orthorhombic Mg4RhAg (No. 71) by ML-r2SCAN => plasma frequency 5.37 eV
tetragonal Hf2CuB2 (No. 127) by ML-r2SCAN => plasma frequency 4.03 eV